* MoGaMgO4 [#99]: ML-r2SCAN+U and HSE06 ion-clamped dielectric constant 4.17
* RaAlH5 [P21]: ML-HSE06 hybrid DFT ion-clamped dielectric constant 3.98
* ZnAsF7 [#173]: ML-HSE06 hybrid DFT ion-clamped dielectric constant 2.04
* V2Li3Ge6AsO18 [#15]: ML-r2SCAN+U and HSE06 ion-clamped dielectric constant 3.37
* MgCrO4 [Cmcm]: ML-HSE06 hybrid DFT ion-clamped dielectric constant 3.46
* C5H9N9O2S [#2]: ML-r2SCAN and r2SCAN+rVV10 ion-clamped dielectric constant 2.96
* NbInSrO5 [#15]: ML-HSE06 hybrid DFT ion-clamped dielectric constant 3.92
* CrF2Cl [#160]: ML-r2SCAN+U+rVV10 and HSE06 ion-clamped dielectric constant 2.94
* Co2Zn3K15H27 [#2]: ML-HSE06 hybrid DFT ion-clamped dielectric constant 2.74
* Tl6Ti4S3O8 [#156]: ML-HSE06, on the structure from r2SCAN+rVV10 ion-clamped dielectric constant 6.34
* RuNbSc2Sr3O11 [#4]: ML-HSE06 hybrid DFT ion-clamped dielectric constant 4.91
* ThSiS4 [I41/a]: ML-r2SCAN meta-GGA clamped-ion permittivity ε∞ computed with the r2SCAN functional 7.11
* UBa2Tl3Te6 [#12]: ML-HSE06 hybrid DFT ion-clamped dielectric constant 8.5
* Cd2MgS3 [#36]: ML-r2SCANh ion-clamped dielectric constant 4.58
* GaAsS3 [#194]: ML-r2SCAN meta-GGA clamped-ion permittivity ε∞ computed with the r2SCAN functional 10.2
* CuSO4·H2O [#15]: ML-HSE06 hybrid DFT ion-clamped dielectric constant 2.78
* Al2LiNaN2H10 [#2]: ML-HSE06 hybrid DFT ion-clamped dielectric constant 2.59
* V3Ti4Li6P3O20 [#1]: ML-r2SCAN meta-GGA clamped-ion permittivity ε∞ computed with the r2SCAN functional 4.61
* Cu3PSe2S2 [Pmn21]: ML-r2SCAN meta-GGA ion-clamped dielectric constant 10.2
* Mo4AlPr2KO17 [#4]: ML-r2SCAN meta-GGA clamped-ion permittivity ε∞ computed with the r2SCAN functional 3.30
* KErP2O7·2H2O [#14]: ML-r2SCAN meta-GGA clamped-ion permittivity ε∞ computed with the r2SCAN functional 2.50
* Eu2Ge5N8 [#31]: ML-HSE06 hybrid DFT ion-clamped dielectric constant 5.07
* lithium tetrahydroborate (LiBH4) [#62]: ML-r2SCAN meta-GGA ion-clamped dielectric constant 2.48
* Ba7CaCd4As8 [C2/c]: ML-HSE06 hybrid DFT ion-clamped dielectric constant 9.1